Machine-learning estimates, not calculations

monoclinic HfO2, Al_Hf substitutional defect adjacent to one Si atom in place of a host O atom by estimated HSE06 → fixed-charge binding energy (q = -2) 0.94 eV